# Learned estimates of DFT results for real and hypothetical materials (not first-principles results)

compound; functional; remark; work of separation [J/m²]
ZrGe2(010)/MgH2(100) junction, fit 2; ML-r2SCAN+rVV10; this method failed a lab check; 1.40
WN(0001)/Ti2AlC(0001) junction; ML-r2SCAN+rVV10; this method failed a lab check; 6.63
P63mc InN(11-20) on P63/mmc InGaO3(0001); ML-r2SCAN+rVV10; this method failed a lab check; 1.77
Pmc21 InGaN2(100) [wurtzite (11-20)] on R-3c RhF3(01-12); ML-r2SCAN+rVV10; this method failed a lab check; 2.05
P63/mmc Ra2GaC(0001) on P21/c MoO2(10-1); ML-r2SCAN+rVV10; this method failed a lab check; 1.62
cubic ZnS(100)/SnO2(101) junction, fit 2; ML-r2SCAN+rVV10; this method failed a lab check; 1.33
P-6m2 WC(11-20) on P-6m2 WN(10-10); ML-r2SCAN+rVV10; this method failed a lab check; 3.19
P-3m1 MgBr2(0001) on Fd-3m ZnAl2O4(100); ML-r2SCAN+rVV10; this method failed a lab check; 0.33
Fm-3m Pt(110) on Pbca PdS2(001); ML-r2SCAN+rVV10; this method failed a lab check; 1.87
Pnma NiGe(101) on P21/c Pd7Se2(001); ML-r2SCAN+rVV10; this method failed a lab check; 2.86
tetragonal MoO2(100)/Mg(0001) junction; ML-r2SCAN+rVV10; this method failed a lab check; 2.16
Fm-3m SrTe(100) on P-3m1 SiTe2(10-10), fit 3; ML-r2SCAN+rVV10; this method failed a lab check; 0.32
hexagonal CdSe(0001)A/SbI3(0001) junction; ML-r2SCAN+rVV10; this method failed a lab check; 0.27
R-3m PdCoO2(01-12) on P42/mnm SnO2(110), fit 3; ML-r2SCAN+rVV10; this method failed a lab check; 1.34
AuZn(110)/SiO2(110) (I-42d) junction; ML-r2SCAN+rVV10; this method failed a lab check; 1.52
hexagonal GaN(11-20)/Lu2WO6(001) junction; ML-r2SCAN+rVV10; this method failed a lab check; 2.35